V₃Bi–amorphous Al₂O₃ interface by ML-r2SCAN meta-GGA (remark: a learned potential made the glass; this method failed a lab check) -> effective metal work function 4.18 eV
Ba₃Au₄P₂ (C2/m, #12), (101) face by ML-r2SCAN+rVV10 -> surface energy per unit area 0.81 J/m^2
RaMoO4 (I41/a) by ML-r2SCAN meta-GGA -> static dielectric constant ε_0 9.2
MoPd₈Pt₂ (P1̄, #2) by ML-r2SCAN, quasi-harmonic to first order -> r2SCAN-calculated average linear thermal expansivity at T = 300 K 10.9 10⁻⁶/K
Ba₂InBi₂C₁₂N₂F₁₁ (R3̄, #148) by ML-HSE06 hybrid DFT -> estimated VBM–CBM gap 1.51 eV
ZrPd₄In (F4̄3m, #216) by ML-r2SCAN meta-GGA -> plasma frequency 3.64 eV
BeS(110) [F4̄3m]/Ga₂O₃(101̄1) [R3̄c] by ML-r2SCAN+rVV10 with HSE06 band edges -> barrier height for holes going from BeS to Ga₂O₃ 2.36 eV
Sb8Se9 (R-3m), Sb and Se on each other's sites, charge: 0 by ML-r2SCAN+rVV10 -> E_f (close antisite pair) 0.40 eV